Estimates, from a fitted model

# ML-estimated electrical resistivity [μΩ cm]; ML-estimated Debye temperature [kelvin]
Ti2As is 120 395
SnNi3C is 51 326
Ce11Mg9Pd4 is 120 183
La3Ni1.9Pt0.1B2N2.92 is 70 321
Pb0.2In0.8 is 20 100
Ho3Si4Ni29B10 is 66 428
Ca5MnSi3 is 180 364
Si2Pt3 is 27 276